Surrogate-model predictions

ML-r2SCAN+rVV10 predicts that the TiH2(112)/Ca4As2O(001) interface (remark: this method failed a lab check: work of separation) has a work of interfacial separation of 1.54 J m⁻².
ML-r2SCAN+rVV10 gives the Nb5Se4(100)/RbN3(112) interface (remark: this method failed a lab check: work of separation) a work of interfacial separation of 0.29 J m⁻².
ML-r2SCAN+rVV10 gives P-6m2 NbN(10-10) on Pmn21 Ag3AsS4(010) (remark: this method failed a lab check: work of separation) a work of interfacial separation of 0.56 J m⁻².
ML-r2SCAN+rVV10 predicts that W(110) on Sr-ended SrSnO3(010) (orthorhombic perovskite structure) (remark: this method failed a lab check: a work of adhesion's change between two substrates) has a work of separation (WoS) of 1.35 J m⁻².
ML-r2SCAN+rVV10 predicts that the HfB12(100)/hexagonal C(0001) interface has a work of interfacial separation of 0.33 J m⁻².
ML-r2SCAN+rVV10 predicts that the SrMg(100)/NiF2(100) interface (remark: this method failed a lab check: work of separation) has a work of interfacial separation of 0.99 J m⁻².
ML-r2SCAN+rVV10 predicts that Fm-3m TaC(100) on Fm-3m ZrN(100) has a work of interfacial separation of 3.79 J m⁻².
ML-r2SCAN+rVV10 predicts that V(110) in contact with Sc-terminated aluminium diboride-structured ScB2(11−21) (remark: this method has passed no lab check, and failed one on pairs that react) has a work of separation (WoS) of 3.15 J m⁻².
ML-r2SCAN+rVV10 predicts that Pm-3m PrCd(111) on P63/mmc MnAs(10-10) has a work of interfacial separation of 2.07 J m⁻².
ML-r2SCAN+rVV10 predicts that the HfB12(110)/PrMg2(110) interface has a work of interfacial separation of 3.6 J m⁻².
ML-r2SCAN+rVV10 predicts that the NbPd3(001)/MgCu2(110) interface has a work of interfacial separation of 3.49 J m⁻².
ML-r2SCAN+rVV10 gives the TiAl3(101)/LaCuO2(11-20) interface (remark: this method failed a lab check: work of separation) a work of interfacial separation of 1.64 J m⁻².
ML-r2SCAN+rVV10 gives the PtTe2(0001)/Zr5Al3C(0001) interface a work of interfacial separation of 2.06 J m⁻².
ML-r2SCAN+rVV10 gives P-3m1 MgBr2(0001) on R-3c TeO3(10-11) a work of interfacial separation of 0.2 J m⁻².
ML-r2SCAN+rVV10 predicts that the Pd7Se4(010)/TiO2(101) [I41/amd] interface (remark: this method failed a lab check: work of separation) has a work of interfacial separation of 0.73 J m⁻².
ML-r2SCAN+rVV10 gives Fm-3m LaS(100) on P-62m CaP(10-10) (remark: this method failed a lab check: work of separation) a work of interfacial separation of 1.08 J m⁻².
ML-r2SCAN+rVV10 predicts that the Pt3Si(10-1)/BaAg5(11-21) interface has a work of interfacial separation of 2.33 J m⁻².
ML-r2SCAN+rVV10 gives I4/mmm CaO2(001) on Pm-3m TlBr(110) a work of interfacial separation of 0.43 J m⁻².
ML-r2SCAN+rVV10 predicts that P6/mmm SrAg5(10-10) on R-3 CaSnO3(0001) (remark: this method failed a lab check: work of separation) has a work of interfacial separation of 1.08 J m⁻².
ML-r2SCAN+rVV10 gives the V(110)/SrO(100) interface (remark: this method failed a lab check: work of separation) a work of interfacial separation of 1.2 J m⁻².
ML-r2SCAN+rVV10 gives the LiF(100)/CuAlTe2(001) interface a work of interfacial separation of 0.1 J m⁻².
ML-r2SCAN+rVV10 gives the SmRh(100)/BaWO4(001) interface (remark: this method failed a lab check: work of separation) a work of interfacial separation of 1.41 J m⁻².
ML-r2SCAN+rVV10 predicts that the IrO2(110)/SrTiO3(110) interface (remark: this method failed a lab check: work of separation) has a work of interfacial separation of 1.36 J m⁻².
ML-r2SCAN+rVV10 predicts that the Ni3Sn4(20-1)/LaMg3(100) interface has a work of interfacial separation of 2.4 J m⁻².
ML-r2SCAN+rVV10 gives the Os(10-10)/YRh2(100) interface a work of interfacial separation of 4.17 J m⁻².
ML-r2SCAN+rVV10 gives the BaPd(111)/Al2Ge2O7(100) interface (remark: this method failed a lab check: work of separation) a work of interfacial separation of 2.29 J m⁻².
ML-r2SCAN+rVV10 gives the Ca3WO6(10-1)/CaP(10-10) interface a work of interfacial separation of 2.19 J m⁻².
ML-r2SCAN+rVV10 predicts that the MgNb2O6(100)/CuBS2(103) interface has a work of interfacial separation of 0.83 J m⁻².
ML-r2SCAN+rVV10 predicts that the Ti2InN(0001)/Pt2Si(101) interface has a work of interfacial separation of 4.45 J m⁻².
ML-r2SCAN+rVV10 predicts that P6/mmm TiB2(10-12) on I41md NbAs(001) has a work of interfacial separation of 4.11 J m⁻².
ML-r2SCAN+rVV10 gives the AlB2(10-11)/Ti5Si3(10-10) interface a work of interfacial separation of 3.74 J m⁻².
ML-r2SCAN+rVV10 predicts that the CdSiAs2(101)/tetragonal PbTiO3(210) interface has a work of interfacial separation of 0.53 J m⁻².